These calculated values have been blurred a little, so none is exact

Task: estimate the approximate HSE06 result for the La_Al-O_i pair in sapphire (Al2O3).
Answer: association energy for La_Al(0) + O_i(0) → La_Al–O_i(0) 0.44 eV

Task: estimate the approximate HSE06 result for the C_O-Ca_Hf complex in monoclinic HfO2 (space group P21/c) (remark: the host may rearrange around C_O–Ca_Hf(+4); the host may rearrange around C_O(+6); C_O(+6) may not be converged).
Answer: complex binding energy for total charge +4 3.49 eV